Estimated by a model fitted to DFT

m-ZrO2, single Ta atom replacing Zr and Al on the Zr sublattice on neighbouring sites by surrogate HSE06 (remark: shallow levels aren't counted) -> ε(+2/+1) above the valence band maximum 0.4 eV
2H-MoS2, Ge_Mo-La_Mo pair by estimated HSE06 (remark: shallow levels aren't counted) -> ε(-2/-3) − E_V 1.43 eV
argutite (GeO2), Ag at a Ge site paired with As replacing a Ge atom by ML-HSE06 (remark: shallow levels aren't counted) -> ε(0/-1) above the valence band maximum 1.21 eV
wurtzite ZnO, barium on the zinc site next to a manganese interstitial by surrogate HSE06 (remark: shallow levels aren't counted) -> transition level above valence band (+4/+3) 0.05 eV